Rough figures, taken from calculations and perturbed at random.

At the approximate HSE06 level, the migration barrier within the (0 0 1) plane for Mn_i diffusion in boron nitride (P6_3/mmc, hexagonal, 2+ charge state, unpaired electrons: 5) is 0.80 eV.
Method: approximate r2SCAN; property: migration barrier within the (0 0 1) plane; structure: Bi migration by the vacancy mechanism in SiC (P63mc, 4H, on Si's site, paired with a vacancy of Si, charge +1, unpaired electrons: 2); value: 6.26 eV.
For N_i diffusion in hafnium dioxide (P2_1/c, monoclinic, 3- charge state) (remark: The r2SCAN search in 96 sites also met a path whose top is at only about 1.3 eV), we find the approximate r2SCAN migration barrier within the (1 0 0) plane to be about 2.07 eV.
For diffusion of the F_O-Va_O complex in germanium oxide (P4_2/mnm, rutile, 3+ charge state) (remark: The guest and the vacancy have formal charges of one sign, so they may repel, and be kept together only by the definition), the approximate r2SCAN migration energy barrier along the [0 0 1] direction is 1.79 eV.
Method: approximate r2SCAN; property: migration energy barrier along the [0 1 0] direction; structure: In_i diffusion in gallia (C2/m, β-phase, 3+ charge state) (remark: In r2SCAN a form with the displaced host atom further from the guest, or the host further rearranged, lies up to 0.2 eV below the lowest compact form); value: about 0.74 eV.
Checked the approximate HSE06 migration barrier within the (0 0 1) plane for diffusion of the Si_Y-Va_Y complex in yttrium oxide fluoride (R-3m, rhombohedral, 2- charge state) and got 3.07 eV.
The predicted migration energy barrier along the [0 0 1] direction for C_i diffusion in germanium oxide (P3_121, α-quartz, neutral charge state), using approximate HSE06, is 2.6 eV.
What does approximate HSE06 give for the energy barrier for three-dimensional migration of Al_i diffusion in zinc telluride (3+ charge state) (remark: In r2SCAN a form with the displaced host atom further from the guest, or the host further rearranged, lies up to 0.5 eV below the lowest compact form)? about 0.7 eV.
In this work, the migration barrier within the (0 0 1) plane for Pt migration by the interstitial mechanism in La2O3 (P-3m1, hexagonal, charge 0) at the approximate r2SCAN level is 1.03 eV.
Approximate r2SCAN puts the energy barrier for three-dimensional migration for O_i diffusion in copper at 0.7 eV.
